Machine-learning estimates, not calculations

[ML-estimated r²SCAN] zinc-blende aluminum arsenide, tantalum interstitial migration, net charge +5: migration barrier = 2.36 eV
[ML-predicted HSE] wurtzite aluminum nitride, scandium on the aluminum site neighboring strontium on the aluminum site (remark: shallow levels aren't counted): trap level Et − Ev (2+/1+) = 0.01 eV
[ML-estimated HSE] c-indium oxide, carbon on the oxygen site neighboring an indium-site vacancy (remark: shallow levels aren't counted): trap level Et − Ev (3+/2+) = 2.21 eV
[ML-HSE] alpha-quartz germanium dioxide (P3_121), silicon on the oxygen site neighboring sodium in an interstitial position: binding energy of the complex (positive if bound) for Fermi energy at mid-gap = 0.58 eV
[ML-estimated HSE] β-gallium oxide (C2/m), silver on the gallium site neighboring iron on the gallium site (remark: shallow levels aren't counted): trap level Et − Ev (1+/0) = 0.79 eV
[ML-estimated HSE] hafnium oxide (HfO2) (Pca2_1), arsenic on the oxygen site neighboring fluorine on the oxygen site: binding energy of the complex (positive if bound) for neutral defects = 3.61 eV
[ML-HSE] diamond cubic Si (Fd-3m), interstitial Cu next to interstitial Cu (remark: shallow levels aren't counted): trap level Et − Ev (2+/1+) = 0.55 eV
[ML-estimated r²SCAN] bulk 2H-tungsten diselenide, tantalum interstitial migration, singly positive: migration barrier = 1.72 eV
[ML-estimated HSE] 3C-silicon carbide (F-43m), germanium on the silicon site neighboring chromium in an interstitial position (remark: shallow levels aren't counted): trap level Et − Ev (1+/0) = 2.14 eV
[ML-estimated HSE] α-quartz silica, nitrogen in an interstitial position neighboring nitrogen in an interstitial position: binding energy of the complex (positive if bound) for Fermi energy at the conduction band edge = -0.32 eV
[ML-HSE] wurtzite gallium nitride, silicon on the nitrogen site neighboring a gallium-site vacancy: binding energy of the complex (positive if bound) for Si_N^{×} + V_Ga^{×} → (Si_N-V_Ga)^{×} = 4.69 eV
[surrogate HSE] cubic BAs (F-43m), Cl on As's site next to Si on As's site: binding energy of the complex (positive if bound) for Cl_As^{••} + Si_As′ → (Cl_As-Si_As)^{•} = 0.89 eV
[estimated r²SCAN] C (Fd-3m), Sc migration by the vacancy mechanism, diamond-cubic, on C's site, paired with a vacancy of C, charge +3: migration barrier = 7.77 eV
[surrogate HSE] hexagonal lanthanum oxide (P-3m1), strontium on the lanthanum site neighboring sodium in an interstitial position: binding energy of the complex (positive if bound) for Sr_La′ + Na_i^{•} → (Sr_La-Na_i)^{×} = 0.28 eV
[ML-predicted HSE] ZB gallium arsenide, arsenic on the gallium site neighboring a gallium-site vacancy: binding energy of the complex (positive if bound) for Fermi energy at the valence band edge = 0.72 eV
[ML-estimated HSE] α-beryllium oxide, carbon on the beryllium site neighboring copper in an interstitial position (remark: shallow levels aren't counted): trap depth Ec − Et (3+/1+) = 5.72 eV